ML estimates for real and hypothetical materials:

1. Ba4MgSi2N6 (space group Fddd): ML-r²SCAN+rVV10 electron band mass 0.79 m_0
2. Zn2Be8Se7O3 (space group P3): ML-r²SCAN+rVV10, without spin-orbit coupling, over all directions electron band mass 0.40 m_0
3. K2NiMoO2(VO4)2 (space group P41212): ML-r²SCAN+U electron band mass 11.1 m_0
4. C9H9ClN2O2 (space group P-1): ML-r²SCAN+rVV10 electron band mass 6.2 m_0
5. CaVF5 (space group C2/c): ML-r²SCAN+U electron band mass 21.7 m_0
6. ordered Cs0.5Li0.5LaO2 (space group Cmcm): ML-DFT (r2SCAN) electron band mass 0.87 m_0
7. Ca3FeO4 (space group Pmmm): ML-DFT (r2SCAN) electron band mass 1.09 m_0
8. La4Hf3Mg3Sc2O18 (space group C2/m): ML-DFT (r2SCAN) electron band mass 1.61 m_0
9. Mn2TiS3 (space group Cc): ML-DFT (r2SCAN) electron band mass 1.89 m_0
10. Rb4CrFe4O12 (space group P4/nmm): ML-r²SCAN+U electron band mass 6.4 m_0
11. GdScH2Br4 (space group P-6m2): ML-r²SCAN+rVV10 electron band mass 11.5 m_0
12. BaSbO2Br (space group Cmcm): ML-r²SCAN+rVV10 electron band mass 0.76 m_0